{"compound": "Fr9Nd3Ti2Ge4O21", "space_group": "Imma", "method": "ML-DFT (r2SCAN)", "static dielectric constant": 15}
{"compound": "stannite-type CoCu2SiS4", "method": "ML-DD-r²SCANH with spin-orbit coupling", "predicted band gap [eV]": 1.9}
{"compound": "YNi2", "space_group": "Cmmm", "method": "ML-DFT (r2SCAN)", "predicted band gap [eV]": 0.0}
{"compound": "BiGeTe3", "space_group": "R-3", "system": "neutral V_Ge, μ_Ge at the Ge-rich limit", "method": "ML-r²SCAN+rVV10", "formation energy [eV]": 1.3}